Rough figures, taken from calculations and perturbed at random

With approximate r2SCAN meta-GGA, we obtain for La migration by the interstitial mechanism in GaAs in F-43m (zinc-blende, charge +3) a migration barrier for 3D diffusion of 1.34 eV. With approximate r2SCAN meta-GGA, we obtain for Pt migration by the interstitial mechanism in HfZrO4 in Pc (ordered ferroelectric, charge 0) a migration energy (E_m) parallel to [1 0 0] of 0.69 eV. With approximate HSE06 hybrid DFT, we obtain for the Mg-H pair (Mg_Hf–Hᵢ) in m-hafnium oxide a pairing energy for Mg_Hf (q = -2) + Hᵢ (q = -1) → (Mg_Hf-Hᵢ) (q = -3) (> 0 is attractive) of -0.12 eV. Calculations on Sb migration by the interstitial mechanism in Y2O3 in Ia-3 (bixbyite, charge +5) with approximate r2SCAN meta-GGA (remark: r2SCAN's barrier changed by -0.42 eV from the smaller supercell to the larger, so it may not be converged in the cell's size; In r2SCAN a form with the displaced host atom further from the guest, or the host further rearranged, lies up to 0.3 eV below the lowest compact form) yield a migration barrier for 3D diffusion of 1.76 eV. With approximate HSE06 hybrid DFT, we obtain for the vacancy-O pair (V_Si–Oᵢ) in β-silicon nitride (remark: v_Si–O_i(0) can rearrange into a lower defect; v_Si–O_i can rearrange into a lower defect; v_Si can rearrange into a lower defect) a pairing energy for V_Si (q = 0) + Oᵢ (q = 0) → (V_Si-Oᵢ) (q = 0) (> 0 is attractive) of 2.45 eV. With approximate HSE06 hybrid DFT, we obtain for the F-P pair (F_C–P_Si) in 4H-silicon carbide in P6₃mc, #186 a trap level E_t − E_v (+2/+1) of 2.54 eV. With approximate HSE06 hybrid DFT, we obtain for the vacancy-vacancy pair (V_O–V_O) in theta-alumina in C2/m, #12 (remark: v_O–v_O(+4) has rearranged away from the named sites; v_O–v_O(+4) may not be converged) a pairing energy for V_O (q = +2) + V_O (q = +2) → (V_O-V_O) (q = +4) (> 0 is attractive) of -1.14 eV. Calculations on the N-Sc pair (N_O–Sc_Mg) in magnesium oxide in Fm3̄m, #225 with approximate HSE06 hybrid DFT yield a pairing energy for N_O (q = +1) + Sc_Mg (q = +1) → (N_O-Sc_Mg) (q = +2) (> 0 is attractive) of -0.29 eV. With approximate r2SCAN meta-GGA, we obtain for migration of the Mg_Rh–V_Rh pair in fcc rhodium a migration barrier for 3D diffusion of 1.69 eV. Calculations on diffusion of interstitial Mo in garnet YAG (3+ charge state, unpaired electrons: 3) with approximate HSE06 hybrid DFT yield a migration barrier for 3D diffusion of 1.79 eV. Calculations on As on N's site next to interstitial Li in wurtzite GaN in P63mc with approximate HSE06 hybrid DFT yield a pairing energy for neutral defects (> 0 is attractive) of 0.61 eV. Calculations on a vacancy of Sr next to interstitial H in tetragonal SrTiO3 in I4/mcm with approximate HSE06 hybrid DFT (remark: sensitive to the host's soft mode; the perfect host can distort, which the reference lacks; the host may rearrange around v_Sr–H_i(+1); the host may rearrange around v_Sr(0)) yield a pairing energy for V_Sr (q = 0) + Hᵢ (q = +1) → (V_Sr-Hᵢ) (q = +1) (> 0 is attractive) of 0.78 eV.